Crystal; Functional; Remark; Work of separation with slabs frozen at the interface geometry [J m⁻²]
amorphous ZrO2 with a Pd3V metal gate; ML-r²SCAN; a learned potential made the glass; 1.73
amorphous ZrO2 with a Be metal gate; ML-r²SCAN; a learned potential made the glass; 2.99